Calculated results with some random noise added

Crystal & Space group & System & Functional & Remark & Result \\
\hline
monoclinic HfO2 & P21/c & S on O's site next to W on Hf's site & approximate HSE & a level of S_O–W_Hf may be missing & transition level ε(+4/+2) measured from the VBM 1.77 eV \\
zincblende Si₀.₅Ge₀.₅ & - & As–O defect pair (As_Si–Oᵢ), ordered alloy structure & approximate HSE & As_Si–O_i(+1) can rearrange into a lower defect & E_bind (neutral defects, positive = bound) 0.15 eV \\
ZB GaAs & - & N–S defect pair (N_As–S_As) & approximate HSE & the host may rearrange around N_As–S_As(-1) & E_bind (N_As (q = 0) + S_As (q = +1) + 2 e⁻ → (N_As–S_As) (q = -1), positive = bound) 0.39 eV \\
beta-Ga2O3 & C2/m & Ca on Ga's site next to a vacancy of O & approximate HSE & - & E_bind (Ca_Ga (q = -1) + V_O (q = 0) → (Ca_Ga–V_O) (q = -1), positive = bound) 0.57 eV \\
alpha-Al₂O₃ & No. 167 & Cl–Cl defect pair (Cl_O–Cl_O) & approximate HSE & - & transition level ε(+2/0) measured from the VBM 7.48 eV \\
α-GaN & - & Be–O defect pair (Be_Ga–O_N) & approximate HSE & - & E_bind (EF at the CBM, positive = bound) 0.46 eV \\
diamond cubic Si & Fd-3m & Bi on Si's site next to interstitial N & approximate HSE & - & transition level ε(+2/+1) measured from the VBM 0.21 eV \\
wurtzite AlN & No. 186 & Ga–vacancy defect pair (Ga_Al–V_N) & approximate HSE & at or just beyond a band edge in HSE06 & transition level ε(−2/−3) measured from the VBM 5.8 eV \\
Be1 O1 & No. 186 & migration of the Pd interstitial, wurtzite, doubly positive & approximate HSE & - & migration barrier for 3D diffusion 1.26 eV \\
wurtzite ZnO & - & Ga–vacancy defect pair (Ga_Zn–V_Zn) & approximate HSE & - & E_bind (Ga_Zn (q = +1) + V_Zn (q = -2) → (Ga_Zn–V_Zn) (q = -1), positive = bound) 1.16 eV \\
4H-SiC & P63mc & Al on Si's site next to a vacancy of C & approximate HSE & - & E_bind (Al_Si (q = -1) + V_C (q = +1) → (Al_Si–V_C) (q = 0), positive = bound) 1.59 eV \\
hafnon (HfSiO₄) & - & Al–N defect pair (Al_Si–N_O) & approximate HSE & - & E_bind (neutral defects, positive = bound) 1.18 eV \\
alpha-quartz SiO2 & P3221 & C on O's site next to Hf on Si's site & approximate HSE & C_O–Hf_Si(+2) may not be converged; the host may rearrange around C_O–Hf_Si(+2) & E_bind (C_O (q = +2) + Hf_Si (q = 0) → (C_O–Hf_Si) (q = +2), positive = bound) 1.36 eV \\
fluorite CaF₂ & - & vacancy–vacancy defect pair (V_F–V_F) & approximate HSE & - & E_bind (EF at midgap, positive = bound) -0.76 eV \\
CuAu-type In₀.₅Ga₀.₅As & - & Sn–vacancy defect pair (Sn_In–V_As), ordered alloy structure & approximate HSE & - & E_bind (Sn_In (q = +1) + V_As (q = +1) → (Sn_In–V_As) (q = +2), positive = bound) -0.35 eV \\
molybdenite (MoS₂) & No. 194 & O–Se defect pair (O_S–Se_S) & approximate HSE & - & E_bind (neutral defects, positive = bound) -0.14 eV \\
Au & No. 225 & diffusion of the Ge_Au-V_Au complex, fcc & approximate r²SCAN & - & migration barrier for 3D diffusion 0.59 eV \\
diamond-cubic Ge & No. 227 & vacancy–Li defect pair (V_Ge–Liᵢ) & approximate HSE & the atom fills the vacancy & E_bind (EF at midgap, positive = bound) 1.29 eV \\
monoclinic ZrO₂ & - & N–N defect pair (N_O–N_O) & approximate HSE & - & transition level ε(+3/+2) measured from the VBM 2.63 eV \\
ZnTe & F-43m & P on Te's site next to a vacancy of Zn & approximate HSE & P_Te–v_Zn can rearrange into a lower defect & transition level ε(−2/−3) measured from the VBM 1.57 eV \\
O2 Ti1 & No. 141 & migration of the Co interstitial, anatase, triply positive, unpaired electrons: 2 & approximate HSE & - & migration barrier for 3D diffusion 0.7 eV \\
alpha-quartz GeO₂ & No. 152 & Hf–Y defect pair (Hf_Ge–Y_Ge) & approximate HSE & the host may rearrange around Hf_Ge–Y_Ge(+1); a lower state of Hf_Ge–Y_Ge(+1) may be missing; the host may rearrange around Hf_Ge–Y_Ge(+2) & transition level ε(+2/+1) measured from the VBM 0.36 eV \\
C-type Y₂O₃ & - & F–Zr defect pair (F_O–Zr_Y) & approximate HSE & - & E_bind (neutral defects, positive = bound) 0.17 eV \\
A-type La₂O₃ & - & F–N defect pair (F_O–N_O) & approximate HSE & a level of F_O(0) may be missing & E_bind (neutral defects, positive = bound) 2.94 eV \\